Approximate values: calculated results with some random noise added.

The value we adopt for the approximate PBE0 metastable transition level above valence band (-1/-2) of a N–Si defect pair (N_O–Si_La) in hexagonal La2O3 is about 5.15 eV.
For the metastable transition level above valence band (-1/-2) of a N–H defect pair (N_O–H_i) in MgO, approximate hybrid DFT (HSE06) yields 4.69 eV.
In this work, the metastable transition level above valence band (+4/+3) for a Cl–N defect pair (Cl_O–N_O) in baddeleyite (ZrO2) at the approximate DFT (r2SCAN) level is 0.4 eV.
[approximate DFT (r2SCAN)] The metastable transition level above valence band (0/-1) for a La–O defect pair (La_Ca–O_F) in CaF2 (Fm-3m) is about 8.26 eV.
Applied to a vacancy of Hf next to interstitial H in monoclinic HfO2 (P21/c) (remark: the host may rearrange around v_Hf–H_i(-5); v_Hf–H_i(-5) may not be converged), approximate hybrid DFT (HSE06) gives the metastable transition level above valence band (-4/-5) as about 3.14 eV.
